Surrogate-model predictions

[ML-HSE] 3C-SiC, complex formed by a Be interstitial and a vanadium interstitial (remark: shallow levels aren't counted): trap level E_t − E_v (3+/2+) = 0.68 eV